formula, space group, case, theory, remark, result
Rb2BeO2, P21/c, (001) surface, ML-r²SCAN, -, surface energy γ 0.3 J/m2
Ti2V2InAlC2, "P-6m2, No. 187", -, ML-r²SCAN, -, bulk elastic modulus 154 GPa
CuCd2(AsO4)2, "P-1, No. 2", "(100) face, from the bulk band edges", ML-HSE06, -, E_vac − E_VBM 8.2 eV
V2SiP3, "C2/m, No. 12", -, ML-r²SCAN, -, enthalpy of formation -0.6 eV per atom
tin antimonide SnSb2, "P6_3/mmc, No. 194", (21-30) face, ML-r²SCAN, -, work function Φ 4.3 eV
chromium molybdenum indium carbide CrMo2InC, "P4/mmm, No. 123", -, ML-r²SCAN, -, enthalpy of formation 0.1 eV per atom
ZrSiTe/1L PbI2, -, -, ML-r2SCAN+rVV10 with HSE06 band edges, this method failed a lab check, electron injection barrier 0.7 eV
Cs2K2SnTe2S2, "P-1, No. 2", -, ML-r2SCAN+rVV10, -, enthalpy of formation -1.1 eV per atom
Sr-Pt-Bi compound Sr3Pt2Bi3, "Cmcm, No. 63", "Vac_Pt^0 defect, Pt-rich conditions", ML-r2SCAN+rVV10, -, ΔEf 1.0 eV
"BaxSr1−xZrO3 (x = 0.5)/SrZrO3 heterojunction, (001) orientation, at the in-plane lattice constant of KNbO3", -, -, an ML model of a dielectric-dependent hybrid+SOC, this method failed a lab check, conduction band step from Ba0.5Sr0.5ZrO3 to SrZrO3 0.3 eV
indium tantalum sulfide InTa2S5, "Cmcm, No. 63", -, ML-r2SCAN+rVV10, -, enthalpy of formation -1.0 eV per atom
Sc-La-Mg compound Sc3LaMg8, "P3m1, No. 156", -, ML-r²SCAN, -, Drude plasma frequency 2.8 eV
indium tantalum telluride In3TaTe4, "I-43m, No. 217", -, an ML model of an optimally tuned hybrid with spin-orbit coupling, -, predicted energy gap 1.6 eV
Li12La3SiAs9, "P-1, No. 2", -, ML-r²SCAN, -, me* 0.8 m0
Cs2Ga4O7, P21/c, -, ML-r2SCAN+rVV10, -, enthalpy of formation -2.1 eV per atom
potassium cobalt oxide K4CoO5, "C2, No. 5", -, ML-r²SCAN, -, me* 22 m0
Sm2Te2Se, "R-3m, No. 166", -, ML-r²SCAN, 4f levels left out, predicted energy gap 1.2 eV
aluminum calcium selenide Al4Ca3Se, "Cmmm, No. 65", -, ML-r²SCAN, -, G 32 GPa
"PbHfO3/SrHfO3 heterojunction, (001) orientation, at the in-plane lattice constant of NaTa0.5Nb0.5O3", -, -, an ML model of a dielectric-dependent hybrid+SOC, this method failed a lab check, conduction band step from PbHfO3 to SrHfO3 2.0 eV
platinum monobismuthide (PtBi), "P6_3/mmc, No. 194", -, "ML-r2SCAN, quasi-harmonic to first order", -, direction-averaged linear expansion coefficient αL(300 K) computed with the r2SCAN functional 12 ×10⁻⁶ K⁻¹
Pb3Ir on a-HfSiO4, -, -, ML-r²SCAN, a learned potential made the glass, W_sep (unrelaxed) 0.2 J/m2
"InxGa1−xAs (x = 0.3125)/Si1−xGex (x = 0.71875) heterojunction, (001) orientation, at the in-plane lattice constant of Ge", -, -, ML-HSE06+SOC, this method failed a lab check, conduction band step from In0.3125Ga0.6875As to Si0.28125Ge0.71875 0.2 eV
SrCaFe4O7, P-1, -, ML-r2SCAN+U+rVV10, -, enthalpy of formation -2.1 eV per atom
film of cubic ZnSe(111)A on rhombohedral KHoS2(0001), -, -, ML-r2SCAN+rVV10 with HSE06 band edges, 4f levels left out, valence band step from KHoS2 to ZnSe -1.3 eV
C12H6N2O4Pb, Pmn21, -, ML-r2SCAN+rVV10, -, predicted energy gap 2.5 eV
bilayer TaMnSe5, -, -, ML-r2SCAN+rVV10, this method failed a lab check, work of separation W_sep 0.36 J/m2
"InxAl1−xAs (x = 0.125)/InAs1−xSbx (x = 0.125) heterojunction, (001) orientation, at the in-plane lattice constant of GaAs", -, -, ML-HSE06+SOC, this method failed a lab check, valence band step from InAs0.875Sb0.125 to In0.125Al0.875As -1.0 eV
film of cubic HfC(100) on rhombohedral CuAlO2(01-12), -, -, ML-r2SCAN+rVV10, this method failed a lab check, W_sep 1.1 J/m2
MgF2(101) (rutile structure) covered by Al(111), -, -, ML-r2SCAN+rVV10 with HSE06 band edges, -, electron injection barrier 2.5 eV
Ti15RuS32, R-3m, -, ML-r²SCAN, -, predicted energy gap 0.0 eV
mercury cadmium copper selenide HgCdCu2Se4, "I-4, No. 82", -, ML-G0W0 with spin-orbit coupling, -, predicted energy gap 0.2 eV
titanium gallium telluride Ti5GaTe2, "I4/mcm, No. 140", (101) face, ML-r²SCAN, -, work function Φ 3.7 eV